ML-r²SCAN+rVV10 predicts that bilayer La2TeI2 (remark: this method failed a lab check) has a work of adhesion of 0.206 J/m^2. ML-r²SCAN+rVV10 gives two-layer IrSe2 (bulk space group 160) (remark: this method failed a lab check) a work of adhesion of 0.612 J/m^2. ML-r²SCAN+rVV10 predicts that bilayer ThSe2 (remark: this method failed a lab check) has a work of adhesion of 0.309 J/m^2. ML-r²SCAN+rVV10 predicts that Ta3SiTe6 (2L) (remark: this method failed a lab check) has a work of adhesion of 0.362 J/m^2. ML-r²SCAN+rVV10 predicts that CrCuP2Se6 (2L) (remark: this method failed a lab check) has a work of adhesion of 0.274 J/m^2. ML-r²SCAN+rVV10 predicts that bilayer As2Te2S (remark: this method failed a lab check) has a work of adhesion of 0.326 J/m^2. ML-r²SCAN+rVV10 gives bilayer TaF4 (remark: this method failed a lab check) a work of adhesion of 0.444 J/m^2. ML-r²SCAN+rVV10 gives HfZrS6 (2L) (remark: this method failed a lab check) a work of adhesion of 0.325 J/m^2.